Wherever a method is named below, the value is a machine-learned estimate of what it would give, not a calculation or measurement. Some random noise has been added.

In the surrogate HSE06 description of an extra Ru atom between lattice sites held at the Te3V cluster in Si (Fd-3m), the attachment energy (one extra neutral interstitial joining a neutral cluster, positive if bound) is 1.6 eV.
Evaluating the trapping energy (energy released when the neutral cluster binds one more neutral interstitial) for the defect in Si (Fd-3m) made by adding an interstitial Zn atom to a single N3V defect with surrogate HSE06 gives 3.4 eV.
Property: pair stabilization energy (energy saved by combining two neutral defects into a neutral complex); system: SiGe with a single Ge vacancy sitting right next to a single Co atom replacing Ge; surrogate HSE06 value: 0.3 eV.
What does surrogate HSE06 give for the binding energy (cost of moving the two defects far apart, all species neutral) of the nearest-neighbour pair of S at an interstitial site and Fe on a host lattice site in Si? 1.44 eV.
Surrogate HSE06 total vacancy-dopant binding energy for a vacancy with one As and three Ga on neighbouring lattice sites in Ge (Fd-3m) (remark: all defects neutral): 2.88 eV.
Property: pair stabilization energy (energy saved by combining two neutral defects into a neutral complex); system: the 1NN complex of interstitial H with interstitial Cr in silicon; surrogate HSE06 value: about 1.1 eV.
